Estimates, from a fitted model

# ML-estimated compression modulus [GPa]; ML-estimated Debye temperature [K]; ML-estimated linear thermal expansion coefficient [×10⁻⁶ K⁻¹]; ML-estimated formation enthalpy [eV atom⁻¹]; ML-estimated mean atomic volume [Å³ per atom]
Co(ClO3)2 (P21) = 22.7 275 28.8 -0.33 14.1
NiNb3O6 = 191 485 8.2 -2.44 11.3
Mo3Sb6.38Te0.62 = 113 284 10.9 -0.13 22
GaW = 208 343 8.4 -0.03 15.2
V4Te2O = 78 272 14.1 -0.92 16.6
Sb1.98As0.02S3 = 27.0 212 19.5 -0.28 24
Rb2MnZn3Se5 = 30.1 192 20.0 -1.07 27
Cs2Se = 13.8 114 34.9 -1.32 44
Mn7HO12 = 171 543 9.5 -1.94 9.6
Sc5SiTe5 = 53 273 12.9 -1.33 26
Co3W3N = 360 412 8.1 -0.15 11.9
Ca5P3H0.45Cl0.55O12.3 = 89 527 14.1 -3.19 12.8
Te(FeSb3)4 = 86 287 12.7 -0.11 23
Sr6InFe(BO3)6 = 100 469 10.8 -2.90 12.1
SeCd4 = 44.0 160 19.9 -0.20 25
InIr = 182 228 10.3 -0.20 16.5
Al0.89Ga0.1B1.9 = 168 826 10.8 -0.11 8.8
Mn5Si0.04P0.96B2 = 177 591 11.5 -0.47 10.0
NaOs2S6 = 62 258 13.6 -0.56 18.4
SrCeS3 = 57 274 11.5 -2.27 26
CsEu3F10 = 51 260 17.3 -3.94 15.8
Rh2GdP2 = 155 336 11.5 -1.15 15.7
La0.94Ru3B1.46Si0.54 = 196 371 8.0 -0.50 14.3
Ta4AlGe2Ru2 = 223 325 7.7 -0.46 15.7